Task: estimate the ML-HSE06 + SOC result for the AlSb/In0.5625Al0.125Ga0.3125As heterojunction, coherently strained to (001)-oriented InP (remark: this method failed a lab check).
Answer: valence band lineup (first layer measured from the second layer) 0.5 eV

Task: estimate the ML-r2SCAN result for Pd/As site exchange in orthorhombic PdAs2 (palladium arsenide) (Pnnm) (charge: 0).
Answer: site-exchange energy for two neighboring atoms 2.2 eV